Surrogate-model predictions

At the surrogate r2SCAN+rVV10 level, P63/mcm Sc5Ge3(10-10) on I4/mmm Gd2BiO2(103) shows a work of separation (WoS) of 2.37 J m-2.

According to surrogate r2SCAN+rVV10, rhombohedral Pt₂Te₃(0001)/orthorhombic Mo₂C(101) has a work of separation (WoS) of 2.02 J m-2.

According to surrogate r2SCAN+rVV10, L21 Co₂FeAl(110)/cubic ScPt₃(110) has a work of separation (WoS) of 4.57 J m-2.

At the surrogate r2SCAN+rVV10 level, tetragonal Cu₂ZnSiTe₄(001)/tetragonal MgSiAs₂(001) shows a work of separation (WoS) of 0.79 J m-2.

According to surrogate r2SCAN+rVV10, Pb(001) on rock salt-structured BaO(001) (remark: this method failed a lab check: a work of adhesion's change between two substrates) has an interfacial cleavage energy of 0.55 J m-2.

At the surrogate r2SCAN+rVV10 level, hexagonal Pm(0001)/4H SiC(0001)A (remark: this method failed a lab check: work of separation) shows a work of separation (WoS) of 4.33 J m-2.

At the surrogate r2SCAN+rVV10 level, Pmmn Ag3Sn(100) on Im-3m Cr(100) shows a work of separation (WoS) of 2.41 J m-2.

According to surrogate r2SCAN+rVV10, Pmc21 ScAlN2(010) [wurtzite (10-10)] on Fm-3m Rb2O(110) has a work of separation (WoS) of 1.73 J m-2.

According to surrogate r2SCAN+rVV10, hexagonal PdTe(101̄0)/tetragonal CaO₂(001) (remark: this method failed a lab check: work of separation) has a work of separation (WoS) of 0.29 J m-2.

According to surrogate r2SCAN+rVV10, rhombohedral Bi₂Te₂S(0001)/trigonal CaCd₂As₂(0001) has a work of separation (WoS) of 0.5 J m-2.

At the surrogate r2SCAN+rVV10 level, orthorhombic PtGe₂(110)/rhombohedral KSmS₂(101̄4) (remark: this method failed a lab check: work of separation) shows a work of separation (WoS) of 0.68 J m-2.

According to surrogate r2SCAN+rVV10, tetragonal Hf₃Ge₂(110)/tetragonal BiOI(001) (remark: this method failed a lab check: work of separation) has a work of separation (WoS) of 0.7 J m-2.

According to surrogate r2SCAN+rVV10, C15 LuIr₂(100)/B2 TiRe(110) has a work of separation (WoS) of 4.89 J m-2.

According to surrogate r2SCAN+rVV10, P4/mmm CoPt(100) on I41/amd Sn(100) has a work of separation (WoS) of 3.26 J m-2.

According to surrogate r2SCAN+rVV10, Cmcm HfGe2(001) on Cmc21 WP2(021) has a work of separation (WoS) of 1.71 J m-2.

At the surrogate r2SCAN+rVV10 level, cubic TiC(100)/orthorhombic CaTi₂O₄(001) shows a work of separation (WoS) of 2.02 J m-2.